{"formula": "Fm-3m LaS(100) on P63mc ZnS(0001)A [4H polytype]", "xc": "ML-r2SCAN+rVV10", "remark": "this method failed a lab check", "work of separation (WoS) [J/m²]": 1.2}